# Neural-network predictions for materials that may not exist (not calculations)

* Sc-Co-Ir-Al compound ScCoIrAl2 [P4/nmm]: ML-r²SCAN interband part of Im ε(ω) at a photon energy of 1.5 eV 26.1
* Ba2Pt4InAs3 (barium platinum indium arsenide) [P-4m2]: ML-r²SCAN interband part of Im ε(ω) at a photon energy of 1.5 eV 16.8